Surrogate-model predictions

compound & theory & remark & result \\
\hline
interface between platinum (001) and scandium diboride (10$\bar{1}$1) & ML-estimated r2SCAN+rVV10 & this method has passed no lab check, and failed one on pairs that react & work of interfacial separation per unit area 4.6 J/m^2 \\
Pnma PdGe(011) on Fm-3m Al(111) & ML-estimated r2SCAN+rVV10 & - & interface separation energy 1.8 J/m^2 \\
Fm-3m GdSb(100) on R-3m PtCoO2(0001) & ML-estimated r2SCAN+rVV10 & - & interface separation energy 3.7 J/m^2 \\
P-6m2 WC(10-11) on P63/mmc Zr(10-10) & ML-estimated r2SCAN+rVV10 & - & interface separation energy 4.6 J/m^2 \\
I4/mcm Ta$_2$Ni (110)/P6$_3$/mmc copper(II) sulfide (0001) stack & ML-estimated r2SCAN+rVV10 & - & interface separation energy 4.4 J/m^2 \\
interface between titanium aluminide (101) and scandium disilicate (110) & ML-estimated r2SCAN+rVV10 & this method failed a lab check: a work of adhesion's change between two substrates & work of interfacial separation per unit area 1.3 J/m^2 \\
P4/mmm CoPt (101)/P$\bar{3}$m1 calcium magnesium nitride (0001) stack & ML-estimated r2SCAN+rVV10 & this method failed a lab check: work of separation & interface separation energy 1.6 J/m^2 \\
P63/mmc Hf(0001) on R-3m RbSmO2(0001) & ML-estimated r2SCAN+rVV10 & this method failed a lab check: work of separation & interface separation energy 0.4 J/m^2 \\
P6/mmm yttrium diboride (10$\bar{1}$1)/Immm Ti$_3$B$_4$ (001) stack & ML-estimated r2SCAN+rVV10 & - & interface separation energy 3.1 J/m^2 \\
La(111) on AlN(11−20) (wurtzite structure) & ML-estimated r2SCAN+rVV10 & this method failed its lab check & work of interfacial separation per unit area 2.1 J/m^2 \\
P4/mmm MnIr (110)/F$\bar{4}$3m ScPtSb (110) stack & ML-estimated r2SCAN+rVV10 & this method failed a lab check: work of separation & interface separation energy 3.2 J/m^2 \\
P63/mmc MoS2(0001) on P-43m Cu3TaSe4(110) & ML-estimated r2SCAN+rVV10 & - & interface separation energy 0.4 J/m^2 \\
Fm$\bar{3}$m holmium nitride (100)/R$\bar{3}$c neodymium aluminate (01$\bar{1}$2) stack & ML-estimated r2SCAN+rVV10 & - & interface separation energy 1.2 J/m^2 \\
interface between CuZn (110) and iridium oxide (100) & ML-estimated r2SCAN+rVV10 & this method has passed no lab check, and failed one on pairs that react & work of interfacial separation per unit area 2.7 J/m^2 \\
P2$_1$2$_1$2 Pd$_7$Se$_4$ (100)/R$\bar{3}$c chromia (01$\bar{1}$2) stack & ML-estimated r2SCAN+rVV10 & this method failed a lab check: work of separation & interface separation energy 1.3 J/m^2 \\
Pnma platinum silicide (100)/R3m indium monoselenide (0001) stack & ML-estimated r2SCAN+rVV10 & this method failed a lab check: work of separation & interface separation energy 0.4 J/m^2 \\
P6$_3$/mmc PtSn (10$\bar{1}$0)/Pm$\bar{3}$m HfIr$_3$ (110) stack & ML-estimated r2SCAN+rVV10 & - & interface separation energy 3.7 J/m^2 \\
Fd$\bar{3}$m germanium (110)/Cmc2$_1$ strontium pyroniobate (010) stack & ML-estimated r2SCAN+rVV10 & - & interface separation energy 0.7 J/m^2 \\
Im$\bar{3}$m niobium (110)/Pnma scandium aluminate (100) stack & ML-estimated r2SCAN+rVV10 & this method failed a lab check: work of separation & interface separation energy 2.1 J/m^2 \\
Im$\bar{3}$m tantalum (110)/Fm$\bar{3}$m potassium hydride (110) stack & ML-estimated r2SCAN+rVV10 & this method failed a lab check: work of separation & interface separation energy 1.1 J/m^2 \\
Cmcm SrSn(111) on P-3m1 Sc2C(01-11) & ML-estimated r2SCAN+rVV10 & - & interface separation energy 1.5 J/m^2 \\
Pnma IrSi(011) on Pna21 CdP2(100) & ML-estimated r2SCAN+rVV10 & this method failed a lab check: work of separation & interface separation energy 1.5 J/m^2 \\
Ibam Ba$_2$ZnBi$_2$ (010)/R$\bar{3}$c tellurium trioxide (01$\bar{1}$2) stack & ML-estimated r2SCAN+rVV10 & - & interface separation energy 2.7 J/m^2 \\
P$\bar{3}$1c Ti$_6$O (0001)/P6$_2$22 niobium digermanide (0001) stack & ML-estimated r2SCAN+rVV10 & - & interface separation energy 4.8 J/m^2 \\
P6$_3$/mmc osmium (0001)/Cmc2$_1$ Ag$_2$GeS$_3$ (100) stack & ML-estimated r2SCAN+rVV10 & this method failed a lab check: work of separation & interface separation energy 2.1 J/m^2 \\
P3121 IrGe4(10-10) on P-3m1 CaCd2P2(10-11) & ML-estimated r2SCAN+rVV10 & this method failed a lab check: work of separation & interface separation energy 1.2 J/m^2 \\
F$\bar{4}$3m ScPdSb (100)/F$\bar{4}$3m cadmium telluride (100) stack & ML-estimated r2SCAN+rVV10 & - & interface separation energy 1.4 J/m^2 \\
Fm$\bar{3}$m hafnium nitride (100)/P6/mmm titanium diboride (10$\bar{1}$1) stack & ML-estimated r2SCAN+rVV10 & - & interface separation energy 2.7 J/m^2 \\
Pm$\bar{3}$m cesium lead chloride (100)/P4/nmm praseodymium oxyiodide (001) stack & ML-estimated r2SCAN+rVV10 & - & interface separation energy 0.2 J/m^2 \\
Cmcm Hf$_3$AlN (001)/Pnnm Pd$_2$B (101) stack & ML-estimated r2SCAN+rVV10 & - & interface separation energy 3.7 J/m^2 \\
interface between potassium (110) and Ru-terminated ruthenium monosilicide (111) & ML-estimated r2SCAN+rVV10 & this method has passed no lab check, and failed one on pairs that react & work of interfacial separation per unit area 1.2 J/m^2 \\
interface between zirconium (0001) and ruthenium dioxide (101) & ML-estimated r2SCAN+rVV10 & this method has passed no lab check, and failed one on pairs that react & work of interfacial separation per unit area 6 J/m^2 \\